Machine-learning estimates for real and hypothetical materials (not first-principles results).

Within ML-r²SCAN, hexagonal Ti10Ge3As3 (P-62m, No. 189) is found to have a L* of 76.7.

tetragonal Ag2ZnGeTe4 (I-42m, No. 121) (at 300 K) was studied in ML-r2SCAN+rVV10, where its median group velocity of heat-carrying phonons equals 1.47 km s⁻¹.